Estimates from a network trained on simulations for real and hypothetical materials:

ML-r²SCAN+rVV10 predicts that monoclinic Rb3YPu2Se6 [C2/m, #12] has a density-of-states mass m_d* for holes of 7.5 m_e. ML-r2SCAN meta-GGA predicts that rhombohedral BiScN2 [R-3m, #166] has a density-of-states mass m_d* for holes of 0.77 m_e.